Output of a DFT surrogate for materials that may not exist (not calculations)

With ML-DFT (r2SCAN), we obtain for a (001)-oriented ordered Cd0.5Zn0.5S surface (space group P-4m2) (from the bulk band edges) an ionisation energy of 5.81 eV.
With ML-hybrid DFT (HSE06), we obtain for a (100)-oriented Cs4Al2S5 surface (space group P-1) (from the bulk band edges) an ionisation energy of 4.42 eV.